None of the values below was calculated or measured; each is a machine-learned estimate of what the named method would yield. Some random noise has been added.

[surrogate hybrid DFT (HSE06)] The association energy (positive = bound) for neutral pair from neutral constituents for Ba on C's site next to Ge on C's site in C (Fd-3m) is -0.40 eV.
Result for Sc at an interstitial site in the interfacial region of Nb/Si (110) (remark: an idealized interface), surrogate DFT (r2SCAN) level, segregation energy per atom (most stable interface position minus a position inside the semiconductor): -2.54 eV.
In the surrogate hybrid DFT (HSE06) description of a pair made of F on the N site and interstitial Ta in h-boron nitride, the pairing energy (isolated defects minus complex) for neutral pair from neutral constituents is about 2.8 eV.
If surrogate hybrid DFT (HSE06) is used for the complex formed by Pd on a lattice site and Pd on a lattice site (Pd(Ge)–Pd(Ge)) in diamond-cubic Ge, the resulting binding energy (positive if they attract) (between neutral defects) is 0.1 eV.
Within surrogate DFT (r2SCAN), the work of separation (relaxed, with the impurity staying on whichever surface gives the lower energy) for Au (001) deposited over H at 0.85 monolayer coverage on NaF (001) (remark: not checked against measurements) comes to about 0.20 J m⁻².
Here the binding energy (positive if they attract) (between neutral defects) for a Pd–Ni defect pair (Pd_i–Ni_Ge) in zinc-blende Si0.5Ge0.5 (ordered alloy) is given by surrogate hybrid DFT (HSE06) as about 1.48 eV.
For the binding energy E_b (positive = bound) for neutral pair from neutral constituents of the titanium–iron complex (Tiᵢ–Fe_Sc) in C-type scandium(III) oxide, surrogate hybrid DFT (HSE06) yields 3.7 eV.
For a Se–Mg defect pair (Se<sub>As</sub>–Mg<sub>Al</sub>) in B3 AlAs, we find the surrogate hybrid DFT (HSE06) pair binding energy for neutral defects (positive means attraction) to be 2.47 eV.
For a dopant-vacancy complex of composition C2TeV in germanium (Ge) (remark: all defects neutral), the overall binding energy at the surrogate hybrid DFT (HSE06) level of theory is about 3.0 eV.
Next is a vacancy of O next to interstitial Ni in wurtzite ZnO (P63mc), where surrogate hybrid DFT (HSE06) puts the binding energy (positive if they attract) (between neutral defects) at about 1.3 eV.
For the amorphous Sc<sub>0.9</sub>Al<sub>0.1</sub>O<sub>1.5</sub>/Si (100) heterointerface hosting Sn on a host lattice site (remark: an idealized interface; a learned potential made the glass), the solute segregation energy (energy with the dopant at its preferred interface site less that with it in the semiconductor) expected from surrogate DFT (r2SCAN) is 0.5 eV.
For Cr on Ge's site next to F on Si's site in zinc-blende SiGe (F-43m, an ordered alloy), the binding energy (positive = bound) for neutral defects at the surrogate hybrid DFT (HSE06) level of theory is 1.7 eV.
Note that the surrogate hybrid DFT (HSE06) binding energy Eb for neutral defects (energy cost of separating the pair) for an interstitial Co atom paired with a substitutional F dopant in Si is 2.7 eV.
Density functional theory with surrogate hybrid DFT (HSE06) puts the binding energy (positive if they attract) (between neutral defects) for a vanadium substitutional on titanium paired with a hydrogen substitutional on oxygen in rutile (TiO<sub>2</sub>) at 1.48 eV.
Property: work of separation (relaxed separated slabs minus the joined interface, per unit area, with the impurity on its preferred side); system: the Co (0001)/WO<sub>3</sub> (001) stack with 1.3e15 atoms/cm² of F between the layers (remark: this method failed a lab check: a work of adhesion's change between two substrates); surrogate r2SCAN+rVV10 value: 0.4 J m⁻².
